These calculated values have been blurred a little, so none is exact

bixbyite Y2O3, F_O substitution next to Si at an Y site; approximate HSE06; reaction energy gain for F_O(+1) + Si_Y(+1) → F_O–Si_Y(+2): 0.64 eV
alpha-GaN, Be occupying one Ga site in the first coordination shell of P occupying one N site; approximate HSE06 (remark: Be_Ga–P_N can rearrange into a lower defect); energy gain upon Be_Ga(0) + P_N(+1) → Be_Ga–P_N(+1): 1.56 eV
zinc-blende GaAs, Ga_As-Li_i pair; approximate HSE06; fixed-charge binding energy for Ga_As(0) + Li_i(+1) → Ga_As–Li_i(+1): -0.1 eV
quartz-type GeO2, first-neighbour pair formed by an extra H atom between lattice sites and a vacancy on the O sublattice; approximate HSE06 (remark: the host may rearrange around H_i(-1)); binding energy for v_O(0) + H_i(-1) → v_O–H_i(-1): 0.62 eV
polar orthorhombic HfO2, vacancy on the O sublattice and the Ti_Hf substitutional defect side by side; approximate HSE06; association energy for Ti_Hf(-2) + v_O(0) → Ti_Hf–v_O(-2): 0.04 eV
zinc-blende SiGe in F-43m, nearest-neighbour configuration of Ga at a site normally held by Si and substitutional B on the Ge site, an ordered alloy; approximate HSE06; charge-neutral pair binding energy: -0.16 eV
wurtzite AlN in P63mc, Hf on Al's site next to Si on Al's site; approximate HSE06; complex binding energy, Hf_Al(-1) + Si_Al(+1) + e⁻ → Hf_Al–Si_Al(-1): 1.64 eV
rutile SnO2, Sb on Sn's site next to a vacancy of Sn; approximate HSE06 (remark: the host may rearrange around Sb_Sn–v_Sn(0); Sb_Sn–v_Sn can rearrange into a lower defect; v_Sn(0) can rearrange into a lower defect; the host may rearrange around v_Sn(0); v_Sn can rearrange into a lower defect); neutral complex dissociation energy: 1.99 eV